Q: What does ML-DFT (r2SCAN) give for a neutral Te vacancy in TiP3Te4 in Pm-3m (Te-rich)?
A: The E_f is 0.1 eV.

Q: What does ML-DFT (r2SCAN) give for a neutral O vacancy in ZnHf(BO3)2 in R-3 (O-rich)?
A: The E_f is 6.5 eV.

Task: estimate the ML-DFT (r2SCAN) result for a neutral Mg monovacancy in C12H16MgO8 in P21/c, #14 (Mg-rich).
Answer: E_f 8.6 eV

Q: What does ML-DFT (r2SCAN) give for a neutral O vacancy in ReWO6 in P21/c (O-rich)?
A: The E_f is 3.3 eV.